Formula	Symmetry	Case	Method	Result
BiSnF₇	No. 4	-	ML-r2SCAN meta-GGA	electronic part of the relative permittivity at the r²SCAN level 2.54
Sr₂Sn₃O₈	No. 186	T = 300 K	ML-r2SCAN meta-GGA	isotopically pure lattice thermal conductivity 5.1 W/mK
V₆CN₂	No. 136	-	ML-r2SCAN meta-GGA	estimated E_gap 0.00 eV
Ag₃TaTe₂S₂	No. 35	-	ML-r2SCAN+rVV10	G 11.7 GPa